Values estimated by a neural network for known or invented materials (not simulated directly).

With ML-r2SCAN+rVV10, we obtain for Os (0001) on TiO2-terminated cubic perovskite-type SrTiO3 (001) (remark: this method failed a lab check) a separation work of 1.76 J/m^2.